Machine-learning estimates, not calculations

Ruᵢ migration in wurtzite GaN (space group P6₃mc, #186) (triply positive) was studied in ML-r2SCAN, where its migration barrier equals 1.98 eV.

Within ML-predicted HSE06, Ag on Hf's site next to Sr on Zr's site in HfZrO4 (space group Pc) (an ordered alloy) (remark: shallow levels aren't counted) is found to have a (−1/−2) CTL below the CBM of 4.03 eV.

Within ML-HSE06, B on Al's site next to N on O's site in alpha-Al2O3 (space group R-3c) (remark: shallow levels aren't counted) is found to have a (+1/0) CTL above the VBM of 1.97 eV.

Coᵢ migration in monoclinic ZrO₂ (space group P2₁/c, #14) (singly positive) was studied in estimated r2SCAN, where its migration barrier equals 2.84 eV.

Within surrogate HSE06, the V_Hf-Feᵢ associate in monoclinic HfO₂ (space group P2₁/c, #14) is found to have a pairing energy for neutral defects (positive means attraction) of 6.93 eV.

Within surrogate HSE06, the Ti_Si-Zr_Hf associate in hafnon (HfSiO₄) (remark: shallow levels aren't counted) is found to have a (0/−1) CTL above the VBM of 4.66 eV.

The N_Si-Te_C associate in 4H-SiC was studied in surrogate HSE06 (remark: shallow levels aren't counted), where its (+2/+1) CTL above the VBM equals 0.99 eV.

The Bi_Ge-Niᵢ associate in Ge-I was studied in surrogate HSE06, where its pairing energy for E_F at midgap (positive means attraction) equals -0.1 eV.

Within surrogate HSE06, the F_O-Cuᵢ associate in quartz (SiO₂) (space group P3₂21, #154) is found to have a pairing energy for E_F at the CBM (positive means attraction) of 0.07 eV.

The Be_Mo-Na_Mo associate in 2H-MoS₂ (space group P6₃/mmc, #194) was studied in ML-estimated HSE06, where its pairing energy for Be_Mo[0] + Na_Mo[−1] ⇌ (Be_Mo–Na_Mo)[−1] (positive means attraction) equals 1.82 eV.

The V_Te-Feᵢ associate in zinc-blende ZnTe was studied in estimated HSE06, where its pairing energy for E_F at the CBM (positive means attraction) equals 0.66 eV.

The Ge_Mg-I_O associate in MgO (space group Fm3̄m, #225) was studied in surrogate HSE06, where its pairing energy for E_F at the VBM (positive means attraction) equals -1.05 eV.

Within estimated HSE06, the In_Sn-Lu_Sn associate in alpha-SnO (space group P4/nmm, #129) (remark: shallow levels aren't counted) is found to have a (−1/−2) CTL below the CBM of 0.35 eV.

The As_N-Mn_Al associate in wurtzite AlN (space group P6₃mc, #186) was studied in ML-predicted HSE06 (remark: shallow levels aren't counted), where its (+1/0) CTL above the VBM equals 1.65 eV.

Be on La's site next to interstitial Cr in rhombohedral LaAlO3 (space group R-3c) was studied in ML-HSE06, where its pairing energy for neutral defects (positive means attraction) equals 4.99 eV.

The Nᵢ-Nᵢ associate in zircon-type ZrSiO₄ was studied in ML-HSE06, where its pairing energy for Nᵢ[−2] + Nᵢ[−2] ⇌ (Nᵢ–Nᵢ)[−4] (positive means attraction) equals -0.98 eV.